Estimated by a model fitted to DFT

- trigonal ZrTe$_{2}$ (0001)/orthorhombic ZrTe$_{5}$ (010) interface: ML-r2SCAN+rVV10 W$_{sep}$ 0.23 J m⁻²
- orthorhombic TiSi (001)/L12 NbRh$_{3}$ (111) interface: ML-r2SCAN+rVV10 W$_{sep}$ 3.85 J m⁻²